Estimates for ideal, clean interfaces

Calculations on Ti$_2$O (10-10) covered by Ac (110) with ML-predicted r2SCAN+rVV10 yield an interfacial work of separation of 2.47 J m⁻². Calculations on KH (100) covered by NiSi$_2$ (111) with ML-predicted r2SCAN+rVV10 (remark: this method failed a lab check: work of separation) yield an interfacial work of separation of 0.49 J m⁻². Calculations on SrMoO$_4$ (101) covered by Rh (100) with ML-predicted r2SCAN+rVV10 (remark: this method failed a lab check: work of separation) yield an interfacial work of separation of 0.88 J m⁻². With ML-predicted r2SCAN+rVV10, we obtain for Lu$_2$Ti$_2$O$_7$ (110) covered by Nb$_2$Se$_3$ (10-1) (remark: this method failed a lab check: work of separation) an interfacial work of separation of 0.79 J m⁻². With ML-predicted r2SCAN+rVV10, we obtain for the RuAl (110)–tungsten carbide-structured MoC (10−11) interface (remark: this method has passed no lab check, and failed one on pairs that react) an interfacial work of separation of 3.95 J m⁻². With ML-predicted r2SCAN+rVV10, we obtain for SrAg$_5$ (10-10) covered by Sn (100) an interfacial work of separation of 1.48 J m⁻². With ML-predicted r2SCAN+rVV10, we obtain for Ag$_2$BaSnS$_4$ (100) covered by ScGe (010) (remark: this method failed a lab check: work of separation) an interfacial work of separation of 1.29 J m⁻². Calculations on W$_2$B (101) covered by Cr$_3$C$_2$ (100) with ML-predicted r2SCAN+rVV10 yield an interfacial work of separation of 5.71 J m⁻². Calculations on P41212 TeO2(110) on P-421m BaTe3(100) with ML-predicted r2SCAN+rVV10 yield an interfacial work of separation of 0.53 J m⁻². With ML-predicted r2SCAN+rVV10, we obtain for Ta$_2$N (10-10) covered by TiSi$_2$ (001) (Fddd) an interfacial work of separation of 3.78 J m⁻². Calculations on a film of cubic HoTe(100) on tetragonal K2PtCl4(001) with ML-predicted r2SCAN+rVV10 (remark: this method failed a lab check: work of separation) yield an interfacial work of separation of 0.39 J m⁻². With ML-predicted r2SCAN+rVV10, we obtain for BeO (11-20) covered by InSb (110) an interfacial work of separation of 0.26 J m⁻². With ML-predicted r2SCAN+rVV10, we obtain for I4/mmm HfH2(101) on I-4 Cu2ZnSnS4(100) (remark: this method failed a lab check: work of separation) an interfacial work of separation of 1.74 J m⁻². With ML-predicted r2SCAN+rVV10, we obtain for Ba$_2$ZnN$_2$ (001) covered by VN (100) (remark: this method failed a lab check: work of separation) an interfacial work of separation of 1 J m⁻². Calculations on In (001) covered by Ni$_3$S$_2$ (01-12) with ML-predicted r2SCAN+rVV10 yield an interfacial work of separation of 2.13 J m⁻². With ML-predicted r2SCAN+rVV10, we obtain for PdP$_2$O$_6$ (010) covered by CrSi$_2$ (10-10) an interfacial work of separation of 1.45 J m⁻². Calculations on Ta$_2$O$_5$ (100) covered by In (101) with ML-predicted r2SCAN+rVV10 (remark: this method failed a lab check: work of separation) yield an interfacial work of separation of 0.56 J m⁻². Calculations on Ta$_2$Se (001) covered by YCu$_5$ (0001) with ML-predicted r2SCAN+rVV10 yield an interfacial work of separation of 1.15 J m⁻². With ML-predicted r2SCAN+rVV10, we obtain for LaBr$_3$ (10-10) covered by SrPd$_5$ (10-10) (remark: this method failed a lab check: work of separation) an interfacial work of separation of 0.65 J m⁻². Calculations on GaSb (111)B covered by Bi$_2$Te$_3$ (0001) with ML-predicted r2SCAN+rVV10 yield an interfacial work of separation of 0.37 J m⁻². With ML-predicted r2SCAN+rVV10, we obtain for SiC (110) (F-43m) covered by YMg (110) (remark: this method failed a lab check: work of separation) an interfacial work of separation of 3.23 J m⁻². With ML-predicted r2SCAN+rVV10, we obtain for Pm-3m LaMg(110) on Fm-3m Rh2P(110) an interfacial work of separation of 3.56 J m⁻². Calculations on Pm-3m YMg(110) on Fd-3m Si(111) with ML-predicted r2SCAN+rVV10 (remark: this method failed a lab check: work of separation) yield an interfacial work of separation of 2.85 J m⁻². With ML-predicted r2SCAN+rVV10, we obtain for Ar (100) covered by ZnO (10-10) an interfacial work of separation of 0.17 J m⁻². With ML-predicted r2SCAN+rVV10, we obtain for F-43m NiMnSb(100) on Pnma ZrPtGe(001) an interfacial work of separation of 3.41 J m⁻². Calculations on FePt (001) covered by Fe$_4$N (111) with ML-predicted r2SCAN+rVV10 yield an interfacial work of separation of 5.45 J m⁻². Calculations on TlBiS$_2$ (10-14) covered by CuAl$_2$ (211) with ML-predicted r2SCAN+rVV10 (remark: this method failed a lab check: work of separation) yield an interfacial work of separation of 1.05 J m⁻². With ML-predicted r2SCAN+rVV10, we obtain for the Ta (110)–rock salt-structured LiF (001) interface (remark: this method failed a lab check: a work of adhesion's change between two substrates) an interfacial work of separation of 0.38 J m⁻². Calculations on K$_2$PdCl$_6$ (111) covered by V$_3$Ge (111) with ML-predicted r2SCAN+rVV10 (remark: this method failed a lab check: work of separation) yield an interfacial work of separation of 2.37 J m⁻². Calculations on W$_2$C (101) covered by Ni$_3$Se$_2$ (01-12) with ML-predicted r2SCAN+rVV10 yield an interfacial work of separation of 2.97 J m⁻². With ML-predicted r2SCAN+rVV10, we obtain for ZnSnSb$_2$ (110) covered by TlBiS$_2$ (10-14) an interfacial work of separation of 0.65 J m⁻². Calculations on Pm-3m NbRh3(110) on Fm-3m Pt(111) with ML-predicted r2SCAN+rVV10 yield an interfacial work of separation of 4.64 J m⁻².